Estimates, from a fitted model

Columns: ML-estimated heat conductivity [W/(m K)]; ML-estimated compression modulus [GPa]
MgGa2HfS6 | 1.76, 47.3
In2Ge6H16C4N4S15 | 1.50, 14.8
SnS0.07Se0.93 | 1.22, 33.5
Ba0.08Sr0.92SnO3 | 3.61, 165
Cd0.9Ga0.1O | 4.49, 138
Rb3Hg0.08Eu0.92Br6 | 0.76, 13.8
Ca4Y4Si5 | 2.60, 60
AgGaS1.7Te0.3 | 0.64, 58